Y in Co at 750 K | ML-r2SCAN | ΔG_seg (bulk → GB): -1.49 eV
orthorhombic Ag3AsS4 (silver tetrathioarsenate) in Pmn21, O interstitial (O_i), in the growth that favours it most | ML-r2SCAN with HSE06 band edges (remark: further charges may be stable) | formation energy for EF in the middle of the band gap: 1.43 eV
junction between LaLu0.75Al0.25O3 and KSb0.5Ta0.5O3 (substrate: CaTiO3(001)) | an ML model of a dielectric-dependent hybrid+SOC (remark: this method failed a lab check) | CBO (KTa0.5Sb0.5O3 relative to LaAl0.25Lu0.75O3): -1.91 eV
junction between β-In0.5Al0.5GaO3 and β-In0.5Al1.5O3 (substrate: β-Al0.25In0.25Ga1.5O3(010)) | an ML model of a dielectric-dependent hybrid+SOC (remark: this method failed a lab check) | CBO (β-Al1.5In0.5O3 relative to β-Al0.5In0.5GaO3): 0.91 eV
a-La0.78Mg0.22O1.39 | ML-r2SCAN (remark: a learned potential made the glass) | low-frequency dielectric constant: 24.7
trigonal Mn2Os(CN)6 (manganese(II) hexacyanoosmate(II)) in P-31m | ML-r2SCAN (remark: without LO-TO splitting) | maximum zone-center phonon frequency (no LO-TO splitting): 2184 cm^-1
junction between KSb0.5Ta0.5O3 and PbHfO3 (substrate: PrScO3(001)) | an ML model of a dielectric-dependent hybrid+SOC (remark: this method failed a lab check) | VBO (KTa0.5Sb0.5O3 relative to PbHfO3): -1.23 eV
Y7OsSi8O28 in P1 | ML-r2SCAN | G: 61 GPa
triclinic C20H30Cl2O2As2Pt in P-1 | ML-r2SCAN+rVV10 | hole effective mass: 16.1 mₑ
monoclinic Ni2ZrO4 in P21/m | ML-r2SCAN, quasi-harmonic to first order | average linear CTE at 300 K (r2SCAN): 8.5 ×10⁻⁶ K⁻¹
orthorhombic Li2BiNiO6 in Pnn2 | ML-HSE06 | predicted bandgap: 1.90 eV
rhombohedral Cu4SnN10 in R3m, missing Cu atom (V_Cu) | ML-r2SCAN with HSE06 band edges (remark: further charges may be stable) | transition level ε(-/0) measured from the VBM: 0.36 eV
a-Ge15Sb27Se58 | ML-r2SCAN with HSE06's shift (remark: a learned potential made the glass; this method failed a lab check) | predicted optical band gap Eg from the Tauc plot: 1.30 eV
amorphous Hf45La23Al18Ti14 oxide | ML-r2SCAN with HSE06's shift (remark: a learned potential made the glass; this method failed a lab check) | predicted optical band gap Eg from the Tauc plot: 4.52 eV
monoclinic SrC2O4·H2O in C2/m | ML-HSE06 | E_form: -1.62 eV per atom
CsAsS2 in Pbca, interstitial Cs | ML-HSE06 (remark: further charges may be stable) | transition level ε(0/+) measured from the VBM: 1.62 eV